Surrogate-model predictions

crystal & theory & remark & ideal work of separation [J/m2] \\
\hline
Al$_2$O$_3$ (01$\bar{1}$2) (corundum type)/Zn (0001) interface & ML-estimated r2SCAN+rVV10 & this method failed a lab check: a work of adhesion's change between two substrates & 0.68 \\
ZrSiS (001) deposited on Mo (100) & ML-estimated r2SCAN+rVV10 & - & 2.53 \\
Co$_2$MnGa (110) deposited on MoP (10$\bar{1}$0) & ML-estimated r2SCAN+rVV10 & - & 3.53 \\
I4/mcm Zr2Ni(101) on P6/mmm YCu5(10-10) & ML-estimated r2SCAN+rVV10 & - & 3.35 \\